Predictions of a model fitted to DFT for real and hypothetical materials.

hexagonal W₃In₂AlTa₆Se₁₈ (space group P6̄)
functional: ML-optB88-vdW
predicted band gap: 0.0 eV

tetragonal OsO₂Br₂ (space group I4/mmm), (114) facet
functional: ML-RPBE
DFT (RPBE) adsorption energy for C*: 4.1 eV

Cmcm CaSO4(001) on Fd-3m CoAl2O4(110)
functional: ML-r2SCAN+rVV10 with HSE06 band edges
valence band step from CoAl₂O₄ to CaSO₄: -2.1 eV

Ag3Se4Cl (space group R3m)
functional: ML-r2SCAN+rVV10
remark: without LO-TO splitting
highest Γ-point phonon frequency: 263 cm-1

hexagonal Pt₆Zn₁₅Al₁₃Sr₇ (space group P6̄m2)
functional: ML-r²SCAN
intraband plasma frequency: 3.6 eV

Zn3UN4 (space group Cmmm)
functional: ML-r²SCAN
ΔEf: -0.5 eV per atom

tetragonal Ag₄ZnMg₄K₃F₁₇ (space group I4̄)
functional: ML-r²SCAN
low-frequency dielectric constant: 11

ScIn2 (space group C2/c)
functional: ML-r²SCAN
intraband plasma frequency: 4.0 eV

In₀.₃₁₂₅Al₀.₆₈₇₅As₀.₅₆₂₅P₀.₄₃₇₅/InGaP (93.75% In) interface, (110) orientation, at the in-plane lattice constant of GaAs
functional: ML-HSE06 with spin–orbit coupling
remark: this method failed a lab check
valence band step from In₀.₉₃₇₅Ga₀.₀₆₂₅P to In₀.₃₁₂₅Al₀.₆₈₇₅As₀.₅₆₂₅P₀.₄₃₇₅: -0.2 eV

(Nb,Sn)Ox-inserted amorphous SiO₂/HfO₂ (inserted cations: 50% Nb, 50% Sn)
functional: ML-r²SCAN
remark: a learned potential made the glass; this method failed a lab check; the HfO2 is largely crystalline
change in threshold voltage: -0.16 V

monolayer WS2 on Nb(100)
functional: ML-r2SCAN+rVV10 with HSE06 band edges
remark: this method failed a lab check
n-type Schottky barrier: 0.7 eV

LaAl₀.₅Lu₀.₅O₃/Sr₀.₅Pb₀.₅SnO₃ interface, (001) orientation, at the in-plane lattice constant of Ba₀.₅Sr₀.₅HfO₃
functional: an ML model of a dielectric-dependent hybrid with spin–orbit coupling
remark: this method failed a lab check
valence band step from Sr₀.₅Pb₀.₅SnO₃ to LaAl₀.₅Lu₀.₅O₃: -0.1 eV